Surrogate-model predictions

At the estimated r2SCAN+rVV10 level, R32 Ni3Se2(10-11) on Pnma ThS2(001) (remark: this method failed a lab check: work of separation) shows a work of separation per unit area of 0.82 J/m2.
According to estimated r2SCAN+rVV10, Fd-3m CoCr2O4(100) on Fd-3m Ge(100) has a work of separation per unit area of 2.08 J/m2.
According to estimated r2SCAN+rVV10, Im-3m Fe(111) on P42/nmc Nb4O5(201) has a work of separation per unit area of 2.77 J/m2.
According to estimated r2SCAN+rVV10, the cubic Sr3SnO(100)/K2NiF4-type Ba2ZrS4(001) interface (remark: this method failed a lab check: work of separation) has a work of separation per unit area of 1.54 J/m2.